Properties predicted by machine learning for possibly hypothetical materials:

Cs3Y3CeS8 [R-3m] by ML-HSE -> predicted energy band gap 2.5 eV
Ca5YbSi2Ru2Se10S4 [Pmmm] by ML-HSE -> predicted energy band gap 0.9 eV
FrRbS [R-3m] by ML-HSE -> predicted energy band gap 2.6 eV
Rb2Mg6Si3MoO16 [P-1] by ML-HSE -> predicted energy band gap 4.5 eV
ordered Li0.25Na0.75Br [I-42m] by ML-HSE -> predicted energy band gap 5.4 eV
Rb2PbSnF6 [P1] by ML-HSE -> predicted energy band gap 4.3 eV
Ag2MgPuO4 [P2/m] by ML-HSE -> predicted energy band gap 2.4 eV
CaNi4O8 [P63/mmc] by ML-HSE -> predicted energy band gap 1.9 eV
RhBiS [Pca21] by ML-HSE -> predicted energy band gap 0.9 eV
Bi6Cu2ThO8Re2F6 [I4/mmm] by ML-HSE06+D3 -> predicted energy band gap 0.0 eV
Ca2Ni6As5 [I4/mmm] by ML-HSE -> predicted energy band gap 0.0 eV
TiGeO [P1] by ML-HSE -> predicted energy band gap 0.0 eV